Surrogate-model predictions

| crystal | theory | remark | result |
|---|---|---|---|
| VIr3 (110) on a TiO2 (101) (I41/amd) substrate | ML-predicted r2SCAN+rVV10 | this method failed a lab check: work of separation | work of interfacial separation 2.2 J m-2 |
| InTe (111) on a MgAl2C2 (0001) substrate | ML-predicted r2SCAN+rVV10 | this method failed a lab check: work of separation | work of interfacial separation 0.6 J m-2 |
| RuAl(110) on MoB2(01−12) (rhombohedral MoB2 structure) | ML-predicted r2SCAN+rVV10 | this method has passed no lab check, and failed one on pairs that react | work of separation (WoS) 3.9 J m-2 |
| V8N (110) on an InN (10-10) substrate | ML-predicted r2SCAN+rVV10 | this method failed a lab check: work of separation | work of interfacial separation 3.5 J m-2 |
| CeO2 (111) on a NaYS2 (0001) substrate | ML-predicted r2SCAN+rVV10 | - | work of interfacial separation 0.6 J m-2 |
| HfMo2 (100) on a HfSi (210) substrate | ML-predicted r2SCAN+rVV10 | - | work of interfacial separation 4.5 J m-2 |
| β-W (110) on a LaPd3 (111) substrate | ML-predicted r2SCAN+rVV10 | - | work of interfacial separation 3.5 J m-2 |
| Fd-3m LaPt2(111) on P-3m1 Hf2N2S(0001) | ML-predicted r2SCAN+rVV10 | this method failed a lab check: work of separation | work of interfacial separation 2.1 J m-2 |